## amorphous Si14As5Te81
ML-HSE06 results
remark: a learned potential made the glass
estimated band gap excluding tail states: 1.38 eV

## InVO2(SO3)2 in Pm, #6
ML-r²SCAN results
estimated electronic band gap: 0.85 eV

## (10-1) Pd3AgSc surface in P21/m, #11
ML-PBEsol results
work function Φ: 4.34 eV

## LiAcOBr2 in P4/nmm, #129
ML-r²SCAN results
hole effective mass m_h*: 2.44 m0

## CaYB in Cmcm, #63
ML-r²SCAN results
intraband plasma frequency: 3.38 eV

## (11-22) ZrV2 surface in P6/mmm, #191
ML-r²SCAN results
work function Φ: 3.69 eV

## Y2BiSbO8 in Cmmm, (021) surface
ML-r²SCAN results
VBM depth below vacuum: 6.60 eV

## KMgP in P63/mmc, P on K's site
ML-r2SCAN+rVV10 with HSE06 band edges results
remark: further charges may be stable
trap level E_t − E_v (+/0): 0.70 eV